Machine-learning estimates, not calculations

We ran ML-predicted r²SCAN+rVV10 on hexagonal ZnO(10-10) on tetragonal KAlF$_4$(001) and found that its work of separation per unit area is 0.37 J/m^2.
When orthorhombic V$_3$B$_4$(001) on orthorhombic FeAl$_3$Si$_2$(001) is calculated with ML-predicted r²SCAN+rVV10, the work of separation per unit area is 4.55 J/m^2.
We ran ML-predicted r²SCAN+rVV10 on VSi-terminated V$_3$Si(001) (A15 structure) covered by CuZn(110) (remark: this method has passed no lab check, and failed one on pairs that react) and found that its interface separation energy is 3.57 J/m^2.
When cubic RhSi(100) on A15 Nb$_3$Te(100) is calculated with ML-predicted r²SCAN+rVV10, the work of separation per unit area is 3.39 J/m^2.
We ran ML-predicted r²SCAN+rVV10 on hexagonal Ti(10-10) on tetragonal SnO$_2$(110) (remark: this method failed a lab check: work of separation) and found that its work of separation per unit area is 4.93 J/m^2.
We ran ML-predicted r²SCAN+rVV10 on tetragonal FePt(101) on antiperovskite Na$_3$OCl(110) (remark: this method failed a lab check: work of separation) and found that its work of separation per unit area is 0.58 J/m^2.
We ran ML-predicted r²SCAN+rVV10 on LaPO$_4$(001) (monazite structure) covered by CuZn(110) (remark: this method failed a lab check: a work of adhesion's change between two substrates) and found that its interface separation energy is 0.63 J/m^2.
When C15 YNi$_2$(110) on α-Pt$_2$Si(112) is calculated with ML-predicted r²SCAN+rVV10, the work of separation per unit area is 3.77 J/m^2.
We ran ML-predicted r²SCAN+rVV10 on tetragonal HfO$_2$(100) on tetragonal NiSi$_3$P$_4$(100) and found that its work of separation per unit area is 0.75 J/m^2.
When cubic RhSi(100) on orthorhombic Ba$_2$ZnAs$_2$(110) is calculated with ML-predicted r²SCAN+rVV10 (remark: this method failed a lab check: work of separation), the work of separation per unit area is 1.19 J/m^2.
We ran ML-predicted r²SCAN+rVV10 on P63/mmc Ti2GaC(10-10) on C2/m SrBi2O4(100) (remark: this method failed a lab check: work of separation) and found that its work of separation per unit area is 0.82 J/m^2.
We ran ML-predicted r²SCAN+rVV10 on P6/mmm NbAu2(11-20) on Fm-3m Al(100) and found that its work of separation per unit area is 3.14 J/m^2.
We ran ML-predicted r²SCAN+rVV10 on orthorhombic BaAu$_2$P$_4$(001) on orthorhombic Na$_2$PtO$_2$(001) and found that its work of separation per unit area is 0.71 J/m^2.
When monoclinic Co$_2$Al$_9$(101) on SnSe(100) [Pnma] is calculated with ML-predicted r²SCAN+rVV10 (remark: this method failed a lab check: work of separation), the work of separation per unit area is 1.25 J/m^2.
When orthorhombic YGe(111) on FeB-type ZrGe(010) is calculated with ML-predicted r²SCAN+rVV10, the work of separation per unit area is 1.97 J/m^2.
We ran ML-predicted r²SCAN+rVV10 on cubic Mo$_3$Ga(111) on rhombohedral RbDyO$_2$(0001) (remark: this method failed a lab check: work of separation) and found that its work of separation per unit area is 0.54 J/m^2.
We ran ML-predicted r²SCAN+rVV10 on β-WP$_2$(010) on C40 NbGe$_2$(10-11) and found that its work of separation per unit area is 2.17 J/m^2.
We ran ML-predicted r²SCAN+rVV10 on cubic FeCo(110) on cubic Laves phase PrPt$_2$(111) and found that its work of separation per unit area is 3.63 J/m^2.
When hexagonal Si$_3$N$_4$(0001) on trigonal MgBe$_2$N$_2$(0001) is calculated with ML-predicted r²SCAN+rVV10, the work of separation per unit area is 1.91 J/m^2.
When PtSi(210) (MnP structure) covered by Os(0001) is calculated with ML-predicted r²SCAN+rVV10 (remark: this method has passed no lab check, and failed one on pairs that react), the interface separation energy is 3.67 J/m^2.
When P4/nmm SnO(001) on Fm-3m GeTe(100) is calculated with ML-predicted r²SCAN+rVV10, the work of separation per unit area is 0.29 J/m^2.
We ran ML-predicted r²SCAN+rVV10 on stannite Cu$_2$CdSnTe$_4$(101) on rhombohedral RbSmO$_2$(0001) and found that its work of separation per unit area is 0.59 J/m^2.
We ran ML-predicted r²SCAN+rVV10 on F-43m AlSb(111)B on Pnma TlAgTe(001) and found that its work of separation per unit area is 0.71 J/m^2.
When hexagonal NiSb(0001) on tetragonal Ti$_4$O$_5$(001) is calculated with ML-predicted r²SCAN+rVV10, the work of separation per unit area is 2.35 J/m^2.